Task: estimate the ML-r²SCAN result for the (11-20) surface of PdRu2O6 in P321.
Answer: surface energy 1.43 J/m^2

Task: estimate the ML-r²SCAN result for tetragonal Rb2MgAlCa2 in P-4m2, tetragonal.
Answer: predicted energy band gap 0.00 eV